TiS3(001) (P21/m)/BaSrTi2O6(100) (I4mm) [perovskite (110)] by ML-r2SCAN+rVV10 (remark: this method failed a lab check) => work of separation 0.36 J/m²
Ba dissolved in Cu at 450 K by ML-r²SCAN => intergranular segregation free energy -2.33 eV
orthorhombic ordered Mg0.25Cd0.75Te (Amm2), substitutional Cr impurity at the Mg site (Cr_{Mg}), in the growth environment that most promotes this defect by ML-r2SCAN+rVV10 with HSE06 band edges (remark: further charges may be stable) => midgap formation energy 0.90 eV
fcc aluminum, single chromium impurity atom by ML-r²SCAN => impurity solution energy relative to its pure element -0.38 eV
rhombohedral Sc3Mn4InCl8O24 (R-3) by ML-HSE06 => estimated energy gap 2.59 eV
1L WSi2N4 in contact with RhTe2 by ML-r2SCAN+rVV10 => work of separation without relaxation 0.29 J/m²
tetragonal Ag2CrF6 (P42/mnm) by ML-r2SCAN+U => formation energy per atom -2.08 eV atom⁻¹
tetragonal calcium chromate (CaCrO4) (I41/a), antisite Cr on the Ca sublattice (Cr_{Ca}) by ML-r2SCAN with HSE06 band edges (remark: further charges may be stable) => (+/0) level relative to the valence band maximum 2.38 eV
C6H2O2Br4 (P21/c), (010) surface by ML-r2SCAN+rVV10 => ionization potential 6.09 eV
amorphous titanium-tellurium-selenium (39 at.% Ti, 56 at.% Te and 5 at.% Se) by ML-r2SCAN+rVV10 (remark: a learned potential made the glass) => ΔEf -0.53 eV atom⁻¹
DyZn2 (Fd-3m) by ML-r²SCAN => electrical resistivity at 300 K 38.0 uOhm cm
LaSc0.5In0.5O3/YIn0.75Lu0.25O3 on Ba0.5Pb0.5TiO3(001) by an ML model of a dielectric-dependent hybrid + spin-orbit coupling (remark: this method failed a lab check) => CBM of YIn0.75Lu0.25O3 relative to LaSc0.5In0.5O3 -1.20 eV
GaAs/Hg0.3125Zn0.6875S0.6875Se0.3125 heterojunction on a (001) GaAs substrate by ML-HSE06 + spin-orbit coupling (remark: this method failed a lab check) => CBM of Hg0.3125Zn0.6875S0.6875Se0.3125 relative to GaAs -0.47 eV
1L SnSe2 in contact with Pt(111) by ML-r2SCAN+rVV10 => work of separation without relaxation 1.90 J/m²
Cr(110)/YF3(001) by ML-r2SCAN+rVV10 (remark: this method failed a lab check) => work of separation 1.01 J/m²
tetragonal CaTi4N5 (I4/m), (001) facet by ML-RPBE => Ead of N using RPBE 0.74 eV